This document contains no calculations or measurements, only machine-learned estimates of what each named method would give. Some random noise has been added.

The binding energy (drop in energy from two distant neutral defects to one neutral pair) that ML-estimated HSE06 assigns to Hf0.5Zr0.5O2 in hafnia's polar orthorhombic form, with Hf and Zr in alternate (001) planes with a single Li interstitial sitting right next to S at an interstitial site is about 2.9 eV.
ML-estimated HSE06 | the As-on-Ti substitution and the Al-on-Ti substitution in adjacent positions in the TiO2 (P42/mnm) lattice (remark: all defects neutral) | defect-pair binding energy | 3.22 eV
The ML-estimated HSE06 functional places the neutral complex binding energy for rutile GeO2 containing the Pt interstitial and a single C atom replacing Ge as nearest neighbours at 3.7 eV.
Note on a single Li interstitial and Sc at an interstitial site in adjacent positions in the crystalline InGaZnO4, with Ga and Zn ordered in rows lattice: association energy (energy released on pairing, with all species neutral) with ML-estimated HSE06 is 0.15 eV.
As for Fe at a site normally held by Zr and Ca substituting for Zr side by side in ZrO2, the pair dissociation energy (energy needed to split the neutral pair into isolated neutral defects) with ML-estimated HSE06 comes out at 0.51 eV.
For the nearest-neighbour pair of Fe at a site normally held by B and Ni at a site normally held by B in bulk hexagonal BN, ML-estimated HSE06 gives the neutral complex binding energy as 1.17 eV.
This section concerns the 1NN complex of one Al atom in place of a host Mo atom with the Mo monovacancy in monolayer MoS2, whose binding energy (neutral pair relative to its separate neutral parts, positive if bound) in ML-estimated HSE06 is 0.7 eV.
For the binding energy (energy released when two neutral defects form a neutral pair) for the 1NN complex of the Ag_i defect with As at a site normally held by F in fluorite CaF2, the ML-estimated HSE06 value is about 4.6 eV.
In the ML-estimated HSE06 description of Bi occupying one Cd site as a nearest neighbour of substitutional H on the Te site in CdTe (F-43m), the association energy (energy released on pairing, with all species neutral) is about 1.4 eV.
ML-estimated HSE06 neutral complex binding energy for substitutional Ni on the Ti site next to a single Li atom replacing Ti in TiO2 (I41/amd): 0.20 eV.
Note that the ML-estimated HSE06 pair binding energy for Au occupying one Zr site and a single Ru interstitial in adjacent positions in the monoclinic ZrO2 lattice (remark: all defects neutral) is about 4.23 eV.
